Predictions of a model fitted to DFT for materials that may not exist:

With ML-HSE06 hybrid DFT, we obtain for SnSrP4O12 in No. 15 an αel of 22.3 Å³ per formula unit. Calculations on ThCO3 in No. 167 with ML-PBEsol+U yield an αel of 8.4 Å³ per formula unit. With ML-HSE06 hybrid DFT, we obtain for V2Zn3La3SbO14 in No. 8 an αel of 37.0 Å³ per formula unit. With ML-r2SCAN and r2SCAN+rVV10, we obtain for C18H12N2O6 in No. 2 an αel of 20.0 Å³ per formula unit.